Estimated by a model fitted to DFT

{"formula": "Ta2GaC(0001)/ZnRh2O4(111) interface", "xc": "ML-r²SCAN+rVV10", "remark": "this method failed a lab check: work of separation", "work of separation [J m-2]": 3.9}